Surrogate-model predictions

film of hexagonal Ti$_{2}$AlC(0001) on orthorhombic TlF(100) by ML-r2SCAN+rVV10 (remark: this method failed a lab check: work of separation) => work of separation per unit area 1.02 J m⁻²
film of B2 PrMg(110) on ZrSi2-type HfGe$_{2}$(010) by ML-r2SCAN+rVV10 => work of separation per unit area 2.52 J m⁻²
film of tetragonal Mo$_{5}$Ge$_{3}$(110) on δ-Ni$_{2}$Si(100) by ML-r2SCAN+rVV10 => work of separation per unit area 3.98 J m⁻²
Hf(0001)/TiAl-terminated antiperovskite-type Ti$_{3}$AlN(111) by ML-r2SCAN+rVV10 (remark: this method has passed no lab check, and failed one on pairs that react) => interface separation energy 3.95 J m⁻²
P63/mmc Re(0001) on P6222 TaGe2(10-11) by ML-r2SCAN+rVV10 => work of separation per unit area 3.81 J m⁻²
film of cubic ZrRu(100) on tetragonal NbPd$_{3}$(001) by ML-r2SCAN+rVV10 => work of separation per unit area 4.87 J m⁻²
Pnma GeSe(100) on F-43m HoNiSb(110) by ML-r2SCAN+rVV10 => work of separation per unit area 1.05 J m⁻²
TiN(001)/orthorhombic perovskite-type LaInO$_{3}$(100) by ML-r2SCAN+rVV10 (remark: this method failed a lab check: a work of adhesion's change between two substrates) => interface separation energy 1.95 J m⁻²
Pnma Ni2Si(100) on P4/nmm HfSiS(001) by ML-r2SCAN+rVV10 => work of separation per unit area 1.73 J m⁻²
P63/mmc Ru(10-11) on Pmmn Ag3Sn(001) by ML-r2SCAN+rVV10 => work of separation per unit area 3.21 J m⁻²
film of cubic LaSe(100) on orthorhombic GeS(100) by ML-r2SCAN+rVV10 (remark: this method failed a lab check: work of separation) => work of separation per unit area 0.9 J m⁻²
Pm-3m PrHg(110) on Pa-3 SrN2O6(110) by ML-r2SCAN+rVV10 (remark: this method failed a lab check: work of separation) => work of separation per unit area 1.86 J m⁻²